Properties predicted by machine learning.

Zr-Ta-Hf-O glass (cation ratio Zr:Ta:Hf = 76:16:8); ML-r2SCAN+rVV10 (remark: a learned potential made the glass); ΔEf -3.56 eV per atom
Te-Ag-Cr glass (17 at.% Ag and 16 at.% Cr, balance Te); ML-r2SCAN+rVV10 (remark: a learned potential made the glass); ΔEf -0.01 eV per atom
Se-In-Ge glass (28 at.% In and 14 at.% Ge, balance Se); ML-r2SCAN+rVV10 (remark: a learned potential made the glass); ΔEf -0.45 eV per atom
titanium niobium oxide glass (Ti0.54Nb0.46O2.23); ML-r2SCAN+rVV10 (remark: a learned potential made the glass); ΔEf -3.07 eV per atom
hafnium titanium tantalum oxide glass (Hf0.5Ti0.3Ta0.2O2.1); ML-r2SCAN+rVV10 (remark: a learned potential made the glass); ΔEf -3.45 eV per atom
Nb-S-La-As glass (30 at.% S, 25 at.% La and 14 at.% As, balance Nb); ML-r2SCAN+rVV10 (remark: a learned potential made the glass); ΔEf -1.23 eV per atom
Ge-Se-Sn-Te glass (29 at.% Se, 26 at.% Sn and 15 at.% Te, balance Ge); ML-r2SCAN+rVV10 (remark: a learned potential made the glass); ΔEf -0.10 eV per atom
tin zinc tantalum oxide glass (Sn0.59Zn0.22Ta0.19O1.875); ML-r2SCAN+rVV10 (remark: a learned potential made the glass); ΔEf -2.01 eV per atom
amorphous Si52Ti48 oxynitride with 77% N; ML-r2SCAN+rVV10 (remark: a learned potential made the glass); ΔEf -1.69 eV per atom
amorphous Ag32Al35Te15S18; ML-r2SCAN+rVV10 (remark: a learned potential made the glass); ΔEf -0.41 eV per atom
tin indium aluminum oxide glass (Sn0.46In0.43Al0.11O1.73); ML-r2SCAN+rVV10 (remark: a learned potential made the glass); ΔEf -1.91 eV per atom
amorphous W74O26; ML-r2SCAN meta-GGA (remark: a learned potential made the glass); ΔEf -0.11 eV per atom